Estimates, from a fitted model

Columns: ML-estimated phonon thermal conductivity [W/(m K)]; ML-estimated volume per atom [Å³]; ML-estimated coefficient of linear thermal expansion [10⁻⁶/K]; ML-estimated total thermal conductivity [W/(m K)]
AgSbTe1.98S0.02: 0.56 28.2 23 10.1
MnTeS: 2.59 22.7 18 1.92